Estimated by a model fitted to DFT

A nearest-neighbor pair of a Li atom at an interstitial site and C at an O site in monoclinic ZrO2 (space group P21/c) was studied in surrogate HSE06 (remark: shallow levels aren't counted), where its transition level above valence band (+1/-1) equals 2.73 eV. Within ML-HSE06, C on N's site next to Y on Ga's site in wurtzite GaN (remark: shallow levels aren't counted) is found to have an energy of the +3/0 transition above the valence band top of 0.31 eV. Within ML-estimated r2SCAN, Nb-vacancy-assisted migration of Nb-site vanadium in bcc niobium is found to have a migration barrier of 1.05 eV. Within ML-predicted HSE06, the first-neighbour pair formed by Si substituting for In and F at a site normally held by As in CuAu-type InGaAs2 (an ordered alloy) is found to have a binding energy (positive if they attract) (Fermi level at the valence band's top) of -0.23 eV. A nearest-neighbor pair of substitutional W on the In sublattice and Ga at a Zn site in InGaZnO4 (space group P2/m) (an ordered alloy) was studied in surrogate HSE06 (remark: shallow levels aren't counted), where its E_C − ε(+3/+2) equals 0.67 eV. The 0 state of Si interstitial in HfZrO4 (space group Pc) (ordered ferroelectric) was studied in ML-predicted r2SCAN, where its kinetic barrier to long-range diffusion equals 1.07 eV. Within ML-estimated HSE06, the O_i defect and a single Mn interstitial side by side in baddeleyite-type HfO2 (remark: shallow levels aren't counted) is found to have a +1/0 ionization level above the VBM of 2.43 eV. Within surrogate HSE06, one Nb atom in place of a host Si atom with Se at a site normally held by N as its nearest neighbour in beta-Si3N4 (space group P63/m) is found to have a neutral binding energy of 2.26 eV. C on Si's site next to Re on Si's site in alpha-quartz SiO2 (space group P3221) was studied in ML-estimated HSE06 (remark: shallow levels aren't counted), where its depth of the +3/+2 level below the CBM equals 7.03 eV. One Pd atom in place of a host Si atom as a nearest neighbour of S on the C sublattice in 4H-SiC was studied in estimated HSE06 (remark: shallow levels aren't counted), where its transition level for +1/0 relative to the VBM equals 1.28 eV. Within ML-estimated HSE06, an empty Hf lattice site immediately neighbouring an interstitial Co atom in HfSiO4 (space group I41/amd) (remark: shallow levels aren't counted) is found to have an energy of the +3/+2 transition above the valence band top of 0.04 eV. Within ML-estimated HSE06, interstitial As in the +1 charge state in GeO2 (space group P3121) (α-quartz) is found to have a diffusion barrier of 0.89 eV. Within ML-HSE06, the 1NN complex of Fe occupying one Si site with a single C atom replacing O in zircon, ZrSiO4 (remark: shallow levels aren't counted) is found to have a location of ε(+1/0) above the valence band edge of 3.27 eV. Within ML-HSE06, the 1NN complex of the Y-on-Al substitution with one Al atom in place of a host O atom in α-Al2O3 (space group R-3c) is found to have a binding energy (positive if they attract) (Fermi level at the conduction band's bottom) of 0.44 eV. A nearest-neighbor pair of interstitial cobalt and beryllium on the gallium site in β-Ga2O3 (space group C2/m) was studied in estimated HSE06 (remark: shallow levels aren't counted), where its position of the +1/0 level above the VBM equals 3.12 eV. He_i [0] in zinc-blende InP was studied in ML-HSE06, where its migration barrier equals 0.86 eV.